Every entry in this file is a machine-learned estimate of what the listed functional would return, not a calculated or measured result. Some random noise has been added.

The ML-estimated HSE06 functional places the defect-defect binding energy for a complex of Al at an interstitial site and Ag at an interstitial site at nearest-neighbour separation in Ge (remark: all defects neutral) at 0.59 eV.
At the ML-estimated r2SCAN level, the relaxed film-substrate work of separation for Cd(0001) in contact with B-ended CuAl2-type Ta2B(001) across an interface containing an amount of Si equivalent to 0.85 ML (remark: not checked against measurements) is 0.75 J/m2.
If you need the relaxed separation energy per unit area for a film of Al3Sc(111) on Sn-ended 211 MAX-type Zr2SnC(0001) with 7.1e14 atoms/cm² of B at the interface (remark: this method has passed no lab check, and failed one on pairs that react), ML-estimated r2SCAN+rVV10 gives 1.7 J/m².
With ML-estimated HSE06, the overall binding energy for a cluster of two B and one In substituted next to a vacancy in Si (remark: all defects neutral) is 3.0 eV.
In ML-estimated HSE06, the pairing energy (isolated neutral defects minus neutral pair, positive if bound) associated with a pair of adjacent defects in rutile SnO2 comprising Sb on the Sn sublattice and the Ag_i defect is about -0.26 eV.
Note on one C atom in an interstitial position held at the dopant-decorated vacancy Be2V in silicon: interstitial binding energy (relative to the existing neutral cluster and a distant neutral interstitial, positive if bound) with ML-estimated HSE06 is 4.62 eV.
The ML-estimated r2SCAN+rVV10 number for the interfacial work of separation of the Ag(111)/Ta3N5(110) (pseudobrookite structure) interface after the addition of 3.6 N atoms per square nanometre (remark: this method failed its lab check) is 1.0 J/m2.
In the case of an interstitial Zr atom paired with Cl at a site normally held by Si at nearest-neighbour distance in silicon, the neutral-state binding energy from ML-estimated HSE06 is 2.66 eV.
